| formula | space group | case | method | surface energy per unit area [J/m2] |
|---|---|---|---|---|
| CaNiO | P4/nmm | (100) surface | ML-r²SCAN+rVV10 | 1.16 |
| SrSiTeO6 | P312 | (2-1-12) surface | ML-PBEsol | 1.01 |
| monoclinic Cs₄CeY₂Tl₂Te₂S₆ | C2/m | (101̄) facet | ML-r²SCAN+rVV10 | 0.33 |
| TaIrGe4 | P63mc | (0001) surface | ML-r2SCAN | 0.92 |
| tetragonal Mg₆Cd₂SeS₇ | P4̄m2 | (211) facet | ML-r²SCAN+rVV10 | 0.78 |
| monoclinic LiSb₃O₈ | C2/c | (100) facet | ML-r2SCAN | 1.27 |
| BP | P63mc | (10-10) surface | ML-r²SCAN+rVV10 | 1.92 |
| tetragonal CoRhW₂ intermetallic | I4̄m2 | (111) facet | ML-r2SCAN | 3.02 |
| trigonal lanthanum indium iodide (LaInI) | P3̄m1 | (0001) facet | ML-r²SCAN+rVV10 | 0.11 |
| tetragonal hafnium zirconium selenide (HfZr₂Se) | P4₂/n | (110) facet | ML-r2SCAN | 1.36 |
| VTc | Pm-3m | (321) surface | ML-r2SCAN | 3.52 |
| monoclinic copper manganese oxide (Cu₁₁Mn₁₃O₃₂) | C2/m | (021) facet | ML-r2SCAN | 1.02 |
| tetragonal chromium titanium nitride (CrTiN) | P4/nmm | (001) facet | ML-r²SCAN+rVV10 | 1.79 |
| Cs2AgInCl6 | Fm-3m | (111) surface | ML-r²SCAN+rVV10 | 0.33 |
| hexagonal barium nickel silicide (BaNi₃Si₂) | P6₃/mmc | (112̄2) facet | ML-r2SCAN | 1.24 |
| triclinic BaPtZn₂Sn intermetallic | P1̄ | (100) facet | ML-r2SCAN | 0.72 |